Estimated by a model fitted to DFT

{"formula": "cubic CoGa (110) deposited on tetragonal Ta₂B (001)", "xc": "ML-estimated r²SCAN+rVV10", "work of separation [J/m²]": 4.11}
{"formula": "Pa-3 FeS2(100) on P63mc MgTe(11-20)", "xc": "ML-estimated r²SCAN+rVV10", "work of separation [J/m²]": 0.6}
{"formula": "rhombohedral CaCN₂ (112̄0) deposited on tetragonal CuAlS₂ (101)", "xc": "ML-estimated r²SCAN+rVV10", "work of separation [J/m²]": 1.68}
{"formula": "cubic SrF₂ (111) deposited on rhombohedral Sr₃P₂O₈ (0001)", "xc": "ML-estimated r²SCAN+rVV10", "work of separation [J/m²]": 0.38}
{"formula": "hexagonal PtSn (101̄0) deposited on hexagonal Ti₂AlC (0001)", "xc": "ML-estimated r²SCAN+rVV10", "work of separation [J/m²]": 3.4}
{"formula": "trigonal CaCd₂P₂ (0001) deposited on hexagonal BN (0001)", "xc": "ML-estimated r²SCAN+rVV10", "work of separation [J/m²]": 0.36}
{"formula": "α-ThSiO₄ (100) deposited on rhombohedral BaSnF₆ (112̄0)", "xc": "ML-estimated r²SCAN+rVV10", "work of separation [J/m²]": 0.7}
{"formula": "hexagonal Zr₅Ge₃ (0001) deposited on fluorite-type PtIn₂ (111)", "xc": "ML-estimated r²SCAN+rVV10", "work of separation [J/m²]": 3.01}